Surrogate-model predictions for known or invented materials (not first-principles results):

formula, functional, remark, electron barrier [eV]
AlGaAs2(110) covered by Er2Pt, ML-r2SCAN with HSE06 band edges, this method failed a lab check; 4f levels left out, 0.7
ZnO(0001) covered by Zr2Ni, ML-r2SCAN with HSE06 band edges, this method failed a lab check, -0.3
TiCu on F-terminated diamond(110), ML-r2SCAN with HSE06 band edges, this method failed a lab check, 1.1
diamond(111) covered by Cr3Si, ML-r2SCAN with HSE06 band edges, this method failed a lab check, 4.0
PdIn on Ge(111), ML-r2SCAN with HSE06 band edges, this method failed a lab check, 0.7
"Si(111) covered by V2Ga5, with segregated Al", ML-r2SCAN with HSE06 band edges, this method failed a lab check, 0.6
CdS(10-10) covered by VIr, ML-r2SCAN with HSE06 band edges, this method failed a lab check, 0.2
Rh2Ge on c-BN(001), ML-r2SCAN with HSE06 band edges, this method failed a lab check, 3.6
AlP(001) covered by NbNi3, ML-r2SCAN with HSE06 band edges, this method failed a lab check, 0.7
β-Ga2O3(100) covered by LaRu2, ML-r2SCAN with HSE06 band edges, this method failed a lab check, 0.1
Pd3P on AlGaN2(10-10), ML-r2SCAN with HSE06 band edges, this method failed a lab check, 2.0
"Si(001) covered by Sc5Si3, with segregated H", ML-r2SCAN with HSE06 band edges, this method failed a lab check, 0.1